Approximate values from a learned model for materials that may not exist (not calculations):

crystal	symmetry	case	functional	remark	result
monoclinic O6Sc3Tm	P2_1/m	-	ML-DFT-r2SCAN	-	static dielectric constant 20.6
MgHg3Te4	I-42m	(102) surface	ML-DFT-r2SCAN	-	ionization energy 5.40 eV
film of Mg2PN3(100) on GaSe(0001) (P6_3/mmc)	-	-	ML-r2SCAN+rVV10	this method failed a lab check	work of separation 0.38 J/m²
In0.125Ga0.875As/In0.5625Ga0.4375As0.75Sb0.25 on InAs(001)	-	-	ML-HSE06+SOC	this method failed a lab check	electron barrier from the first layer into the second 0.03 eV